film of W(110) on aluminium diboride-type MgB2(10−11) / ML-r2SCAN+rVV10 (remark: this method failed a lab check) / work of separation: 3.90 J/m²